crystal  symmetry  system  theory  remark  result
Rb4Li9Hf4Ag3Se16  P-1  -  ML-r2SCAN+rVV10  -  ΔHf -1.3 eV atom⁻¹
orthorhombic Y3VO6 (yttrium vanadium oxide)  Cmc21, orthorhombic  temp. 300 K  ML-r2SCAN+U  -  lattice thermal conductivity without isotope scattering 4 W/(m K)
CdO  P63mc  Cd migration by the vacancy mechanism, charge: 2, path: the easiest  ML-r2SCAN on a learned potential's paths  -  migration barrier 0.8 eV
Al0.1875Ga0.8125As0.8125P0.1875/Ga0.3125In0.6875P interface (substrate: GaAs(001))  -  -  ML-HSE06 + spin-orbit coupling  this method failed a lab check  Ev(Al0.1875Ga0.8125As0.8125P0.1875) - Ev(In0.6875Ga0.3125P) 0.2 eV